Estimates for ideal, clean interfaces

crystal; theory; remark; work of separation W_sep [J/m²]
P63/mmc ZrNi3(0001) on F-43m GaSb(100); estimated r2SCAN+rVV10; this method failed a lab check: work of separation; 2.5
YVO4(100) with a Ta(110) overlayer; estimated r2SCAN+rVV10; this method failed a lab check: a work of adhesion's change between two substrates; 1.8
IrO2(110) on LiPd(10-11); estimated r2SCAN+rVV10; -; 2.6
Zr9S2(001) on Ni3Si(100); estimated r2SCAN+rVV10; -; 4.6
Fe3Al2Si3(001) on NaI(100); estimated r2SCAN+rVV10; -; 0.6
Ag(111) on NiAl(111); estimated r2SCAN+rVV10; -; 2.4
AlGaN2(010) [wurtzite (10-10)] on AgScO2(01-12); estimated r2SCAN+rVV10; -; 1.3
GaSb(111)A on SrCl2(111); estimated r2SCAN+rVV10; -; 0.2
CaO(110) with a Pb(001) overlayer; estimated r2SCAN+rVV10; this method failed a lab check: a work of adhesion's change between two substrates; 0.9
TiSi2(021) (Cmcm) on HfTe2(0001); estimated r2SCAN+rVV10; -; 0.4
Cmcm Pd3Te2(010) on Cm InGa3N4(010) [wurtzite (11-20)]; estimated r2SCAN+rVV10; this method failed a lab check: work of separation; 1.5
DyH2(110) on LiH(100); estimated r2SCAN+rVV10; this method failed a lab check: work of separation; 0.6
tetragonal zirconia-structured ZrO2(101) with a Pb(001) overlayer; estimated r2SCAN+rVV10; this method failed a lab check: a work of adhesion's change between two substrates; 0.4
RuAl(110) on HfC(110) (rock salt structure); estimated r2SCAN+rVV10; this method has passed no lab check, and failed one on pairs that react; 4.4
Pna21 MgGeN2(010) on Pnma LaGaO3(100); estimated r2SCAN+rVV10; -; 1.7
baddeleyite-structured HfO2(111) with a Pb(001) overlayer; estimated r2SCAN+rVV10; this method failed a lab check: a work of adhesion's change between two substrates; 0.5